Learned estimates of DFT results (not simulated directly).

[ML-r2SCAN+rVV10] TiH7C8O2F (P-1): formation energy from the elements = -0.55 eV/atom
[ML-r2SCAN+rVV10 with HSE06 band edges] GaIn3Sb2P2 (R3c), carbon substitutional on antimony (C_Sb) (remark: further charges may be stable): (0/-) charge transition level above the VBM = 0.03 eV
[ML-r2SCAN+rVV10] amorphous Si31Se69 (remark: a learned potential made the glass): Young's modulus = 12.2 GPa
[ML-hybrid DFT (HSE06)] TeS2(10-110) slab (R-3m), from the bulk band edges: ionization energy = 5.70 eV
[ML-r2SCAN+rVV10] MgTiO3(10−14) with an In(101) overlayer (remark: this method failed a lab check): interface separation energy = 0.51 J/m^2
[ML-DFT (r2SCAN)] glassy Cu0.91Si0.09 (remark: a learned potential made the glass): static dielectric constant = 15.7
[ML-DFT (r2SCAN)] Y6AsSb2S3 (C2/m): modulus of rigidity (G) = 51 GPa
[ML-DFT (r2SCAN)] SnMg2O4(100) slab (Pnma): E_ads(F) from r2SCAN = 0.96 eV
[ML-DFT (r2SCAN)] fcc Au, dilute limit of Ni doping: enthalpy of solution from the pure element = 0.54 eV
[ML-r2SCAN+rVV10] NiSb3Rh2 (P21/m), (10-1) surface: work function φ = 4.80 eV
[ML-r2SCAN with HSE06 band edges] Na3BP2 (P21/c), Ho on Na's site (remark: further charges may be stable; 4f levels left out): (0/-) charge transition level above the VBM = 2.30 eV
[ML-r2SCAN with HSE06's shift] amorphous Al50Ta39Hf11 oxide (remark: a learned potential made the glass; this method failed a lab check): estimated Tauc band gap = 4.93 eV
[ML-DFT (r2SCAN)] Sc3SiS2 (Immm): room-temperature resistivity = 17.1 micro-ohm cm
[ML-HSE06 with spin–orbit coupling] Si0.125Ge0.875/Ge heterojunction (substrate: GaAs0.33P0.67(110)) (remark: this method failed a lab check): conduction-band edge of Ge above that of Si0.125Ge0.875 = -0.02 eV
[ML-DFT (r2SCAN)] Cr (Im-3m), dilute S solute: enthalpy of solution from the pure element = 1.29 eV
[ML-r2SCAN+rVV10] monolayer GaSe on TiSe2: unrelaxed work of adhesion = 0.25 J/m^2